Estimated by a model fitted to DFT

## film of Ca₂ZnN₂(001) on monoclinic HfZrO₄(001) [ferroelectric hafnia (100)]
ML-estimated r²SCAN+rVV10 results
ideal work of separation (W_sep): 1.51 J/m2

## film of VN(100) on WC(10-11)
ML-estimated r²SCAN+rVV10 results
ideal work of separation (W_sep): 3.55 J/m2

## film of NbB(111) on RbAgO(110)
ML-estimated r²SCAN+rVV10 results
remark: this method failed a lab check: work of separation
ideal work of separation (W_sep): 2.01 J/m2

## film of AlSb(110) on BaMg₂Bi₂(0001)
ML-estimated r²SCAN+rVV10 results
ideal work of separation (W_sep): 0.65 J/m2

## film of Ga₂AsP(112) [zincblende (110)] on OsAl₂(101)
ML-estimated r²SCAN+rVV10 results
ideal work of separation (W_sep): 1.97 J/m2

## film of Fe₂O₃(0001) on K₂PtS₂(001)
ML-estimated r²SCAN+rVV10 results
ideal work of separation (W_sep): 0.99 J/m2

## film of NiAl(110) on zinc-blende BN(110)
ML-estimated r²SCAN+rVV10 results
remark: this method failed a lab check: work of separation
ideal work of separation (W_sep): 1.41 J/m2

## film of polar orthorhombic ZrO₂(100) on TbVO₄(110)
ML-estimated r²SCAN+rVV10 results
ideal work of separation (W_sep): 1.44 J/m2

## film of MgPdF₆(01-12) on MgB₉N(0001)
ML-estimated r²SCAN+rVV10 results
ideal work of separation (W_sep): 3.74 J/m2

## film of LaPb₃(100) on ZrTe(10-10)
ML-estimated r²SCAN+rVV10 results
ideal work of separation (W_sep): 0.98 J/m2

## Pd(111) on Sb2O3(100) (valentinite structure)
ML-estimated r²SCAN+rVV10 results
remark: this method failed a lab check: a work of adhesion's change between two substrates
separation work: 0.89 J/m2

## film of NbB₂(10-11) on CrB₄(100)
ML-estimated r²SCAN+rVV10 results
ideal work of separation (W_sep): 3.95 J/m2

## Im-3m Nb(110) on P4/mmm K2PtCl4(001)
ML-estimated r²SCAN+rVV10 results
remark: this method failed a lab check: work of separation
ideal work of separation (W_sep): 0.21 J/m2

## Cmcm AgCuS(100) on Fmmm Rb2P3(111)
ML-estimated r²SCAN+rVV10 results
ideal work of separation (W_sep): 0.58 J/m2

## film of YB₆(111) on SrIn₂O₄(100)
ML-estimated r²SCAN+rVV10 results
remark: this method failed a lab check: work of separation
ideal work of separation (W_sep): 1.97 J/m2

## Sn(100)/KTaO₃(110) interface
ML-estimated r²SCAN+rVV10 results
remark: this method failed a lab check: a work of adhesion's change between two substrates
separation work: 0.56 J/m2

## Pm-3m LaPb3(100) on P63/mmc Hf(10-10)
ML-estimated r²SCAN+rVV10 results
ideal work of separation (W_sep): 2.31 J/m2

## Pnma LaBO3(101) on P41212 SiO2(001)
ML-estimated r²SCAN+rVV10 results
ideal work of separation (W_sep): 2.3 J/m2

## CuAu(101)/Ti₂N(111) interface
ML-estimated r²SCAN+rVV10 results
remark: this method has passed no lab check, and failed one on pairs that react
separation work: 2.6 J/m2

## film of TaN(10-10) [P-6m2] on Sc₂C(0001)
ML-estimated r²SCAN+rVV10 results
ideal work of separation (W_sep): 3.84 J/m2

## film of Ba₃SiO₅(112) on BaNb₂O₆(010)
ML-estimated r²SCAN+rVV10 results
ideal work of separation (W_sep): 0.69 J/m2

## AgMg(110)/BaF₂(111) interface
ML-estimated r²SCAN+rVV10 results
remark: this method failed a lab check: a work of adhesion's change between two substrates
separation work: 0.49 J/m2

## film of Rh₂P(100) on TaB₂(0001)
ML-estimated r²SCAN+rVV10 results
ideal work of separation (W_sep): 6.09 J/m2

## Fm-3m ZrC(100) on F-43m CdSe(100)
ML-estimated r²SCAN+rVV10 results
remark: this method failed a lab check: work of separation
ideal work of separation (W_sep): 0.74 J/m2

## film of ZrS(001) on Mo₃Ge(111)
ML-estimated r²SCAN+rVV10 results
ideal work of separation (W_sep): 2.16 J/m2

## film of V(100) on YAg(110)
ML-estimated r²SCAN+rVV10 results
ideal work of separation (W_sep): 2.78 J/m2

## film of Cu₂ZnSnSe₄(100) on ZnCr₂O₄(100)
ML-estimated r²SCAN+rVV10 results
ideal work of separation (W_sep): 1.74 J/m2

## film of FePt(100) on Ir₂Si(010)
ML-estimated r²SCAN+rVV10 results
ideal work of separation (W_sep): 4.3 J/m2

## film of Zr₂InN(0001) on HgF₂(111)
ML-estimated r²SCAN+rVV10 results
remark: this method failed a lab check: work of separation
ideal work of separation (W_sep): 6.38 J/m2

## P-3m1 Zr5Te6(10-11) on Im-3m Cr(110)
ML-estimated r²SCAN+rVV10 results
ideal work of separation (W_sep): 1.72 J/m2

## film of YAg(110) on YRh₂(111)
ML-estimated r²SCAN+rVV10 results
ideal work of separation (W_sep): 2.82 J/m2

## Pnma PtSi(011) on P63/mmc Pt2Si3(0001)
ML-estimated r²SCAN+rVV10 results
ideal work of separation (W_sep): 2.38 J/m2